Estimated by a model fitted to DFT

CuAu-I ordered InGaAs2 (space group P-4m2), Li on In's site next to Mn on In's site, an ordered alloy by ML-estimated HSE06 => E_b (Li_In⁰ + Mn_In⁰ → (Li_In–Mn_In)⁰, energy released on pairing) 0.15 eV